Estimated by a model fitted to DFT

[ML-estimated HSE06] polar orthorhombic HfO2, nearest-neighbour configuration of a single K interstitial and the Ca-on-Hf substitution: fixed-charge binding energy (q = -1) = 0.69 eV